All results below come from a machine-learned surrogate that estimates what the named method would give; none is a calculation or measurement. Some random noise has been added.

ML-HSE06 puts the binding energy for SiGe (F-43m) containing B at an interstitial site and the Br-on-Ge substitution as nearest neighbours (remark: all defects neutral) at 3.67 eV.
In the case of the Ta interstitial at the buried interface of NiSi2 (fluorite type)-covered Ge(111) (remark: an idealized interface), the interface segregation energy (lowest-energy interface site minus semiconductor bulk site) from ML-r2SCAN is -4.6 eV.
In the case of the Ba_Sr substitutional defect next to the Cr-on-Ti substitution in tetragonal SrTiO3, the complex binding energy (sum of the two neutral formation energies minus that of the neutral pair) from ML-HSE06 is about 0.3 eV.
Estimated defect-pair binding energy for substitutional Nb on the Si site with an interstitial Pd atom as its nearest neighbour in SiGe (F-43m) (remark: all defects neutral) (ML-HSE06): 0.6 eV.
If ML-r2SCAN+rVV10 is used for the interface between Cu(111) and Sr-ended cubic perovskite-type SrMoO3(001) containing 3.8e14 atoms/cm² of C (remark: this method has passed no lab check, and failed one on pairs that react), the resulting relaxed separation energy per unit area is 1.8 J/m².
ML-r2SCAN puts the segregation energy per atom (most stable interface position minus a position inside the semiconductor) for one N atom in place of a host Si atom at the buried interface of YRh-covered Si(111) (remark: an idealized interface) at -2.5 eV.
Within the ML-r2SCAN approximation, the interface segregation energy for a single Mn interstitial at the plane of contact between YB12 (relaxed from COD 2310102) and SiGe(110) (remark: an idealized interface) takes the value about -1.9 eV.
ML-r2SCAN interface segregation energy for a single Co interstitial at the Ge(001) face beneath a layer of Re (remark: an idealized interface): -2.7 eV.
The ML-r2SCAN value of the segregation energy per dopant atom for an extra N atom between lattice sites at the interface between Ti (hcp) and Si(001) (remark: an idealized interface) is -2.2 eV.
For a system consisting of one Pt atom in an interstitial position at the ScPt3/Ge(001) interface (remark: an idealized interface), the ML-r2SCAN segregation energy (minimum dopant energy over interface sites minus its energy within the semiconductor) is about -0.9 eV.
For the Li_Si substitutional defect directly beside Ti at an interstitial site in silicon, the ML-HSE06 defect binding energy (pair and separate parts all uncharged, positive means bound) is about 2.92 eV.
Checked the ML-r2SCAN segregation energy per dopant atom for an interstitial Mn atom at the interface of Si(111) with an overlayer of Y5Ge3 (remark: an idealized interface) and got -1.64 eV.
For the relaxed work of separation for Ag(111) in contact with TaN(10-11) (ε-TaN structure) across an interface containing B at an areal density of 13.8 nm^-2 (remark: this method has passed no lab check, and failed one on pairs that react), the ML-r2SCAN+rVV10 value is about 1.20 J/m2.
Density functional theory with ML-HSE06 puts the binding energy (drop in energy from two distant neutral defects to one neutral pair) for the As_O substitutional defect in the first coordination shell of Pd occupying one Sn site in rutile SnO2 at 1.56 eV.
